Estimates, from a fitted model

For each compound: ML-estimated thermal conductivity [W/(m K)]; ML-estimated Debye temperature θ_D [kelvin]; ML-estimated bulk modulus [gigapascals]; ML-estimated fusion temperature [K]
Ba₂Mo = 3.7 120 15 994
ZnBAs₂NO₈F₄ = 1.4 300 28 616
Mg₃Ca₃Si₆As₄O₂₈ = 3.0 600 120 1515
K3Sb2Ga = 1.1 170 17 886
LiCo₀.₁₆Bi₀.₈₄F₄ = 1.1 300 49 831
Sn₀.₁₉Ge₀.₈₁ = 7.6 310 70 822
SrCsAs₃O₉ = 1.6 320 51 1251
AgLi₃Te₂ = 1.3 210 32 1088
promethium(III) sulfide (Pm₂S₃) = 2.0 310 80 2032
Mg3NiBr2O9 = 2.6 420 60 1191
titanium orthosilicate (TiSiO₄) = 6.1 730 170 1677
Fe₅Yb₃O₁₂ = 5.2 480 160 1924
dysprosium diantimonide (DySb₂) = 10 220 62 1551
ZrNaS₂ (No. 166) = 11 360 64 1699
Mn₃Ca₄Rb₂F₁₆ = 1.8 390 64 1252
Fe5Gd2.93O12Pb0.07 = 4.2 490 160 1856
YAgF₄ (No. 88) = 1.6 300 80 1143
TiSnS3 = 1.2 250 32 1136
Nd3CoInSe7 = 0.9 220 53 1470
NaSr4Bi3O12 = 1.4 350 110 1557
Sc0.07Al0.93N = 16 900 200 2434
Ca₁.₀₀₈Mg₀.₉₈₄Fe₀.₀₀₅Mn₀.₀₀₂₉Ga₀.₀₀₀₁C₂O₆ = 5.7 580 100 1314
Ba₀.₉₆La₀.₀₀₁F₂.₀₄ = 6.4 280 57 1634
CoCrGa = 12 430 160 1441
Zn₀.₈₇La₀.₁₃O = 5.0 390 130 1905
BiNdSe₂O = 1.4 200 64 1419
S₃Se = 2.0 170 11 391
ZnSnP₀.₁₉As₁.₈₁ = 2.8 290 63 1048
Be₀.₀₆Zn₀.₉₄Se = 6.9 280 67 1659
CuGe₂ = 39 320 90 744
NdPrYbNaO₅ = 2.1 380 110 2112
SnBeP₂ = 19 440 80 1393